# Neural-network predictions for known or invented materials

[ML-HSE06] NaSrP [F-43m, cubic], holmium substituting for sodium (remark: further charges may be stable; 4f levels left out): E(0/-) - E_VBM = 2.40 eV
[ML-r²SCAN with HSE06 band edges] barium tantalum nitride Ba2TaN3 [C2/c], V_{N} defect (remark: further charges may be stable): E(0/-) - E_VBM = 2.99 eV
[ML-r²SCAN with HSE06 band edges] actinium iridium fluoride AcIrF7 [P2_1], Ir_{i} defect (remark: further charges may be stable): E(0/-) - E_VBM = 2.83 eV
[ML-r2SCAN] hafnium oxide HfO2 [Pca2_1], Mo_{Hf} defect (remark: further charges may be stable): E(0/-) - E_VBM = 3.71 eV
[ML-HSE06] SiO2 [P21/c], N on O's site (remark: further charges may be stable): E(0/-) - E_VBM = 3.64 eV
[ML-r²SCAN+rVV10 with HSE06 band edges] magnesium zinc telluride Mg2ZnTe3 [Cc], N_{Te} defect (remark: further charges may be stable): E(0/-) - E_VBM = 0.25 eV
[ML-r²SCAN with HSE06 band edges] magnesium carbide Mg2C [Fm-3m], Pt_{Mg} defect (remark: further charges may be stable): E(0/-) - E_VBM = 0.96 eV
[ML-r²SCAN with HSE06 band edges] Sc2(SeO3)2(SeO4) [P21/c], C on O's site (remark: further charges may be stable): E(0/-) - E_VBM = 3.70 eV